Approximate values from a learned model for known or invented materials (not simulated directly):

When Fr2Ga2Ag2Rh3F19 (P21/c) is calculated with ML-r²SCAN, the pressure derivative of the band gap is 9 meV/GPa.
We ran ML-r²SCAN+rVV10 on Rb3Li3AlP3 (#63) and found that its pressure derivative of the band gap is 50 meV/GPa.
We ran ML-r²SCAN on Dy3AuOS7 (#173) (remark: 4f levels left out) and found that its pressure derivative of the band gap is -21 meV/GPa.
We ran ML-r²SCAN+U on CrWO4 (Cmmm) and found that its pressure derivative of the band gap is -10 meV/GPa.